Machine-learning estimates, not calculations

4H-SiC (P63mc), Ge on Si's site next to Sn on Si's site by ML-predicted HSE => binding energy (positive if they attract) (between neutral defects) -0.08 eV